1. a-Ge6As24Te6S64 (at.%): ML-r2SCAN+rVV10 (remark: a learned potential made the glass) energy of formation ΔE_f -0.05 eV/atom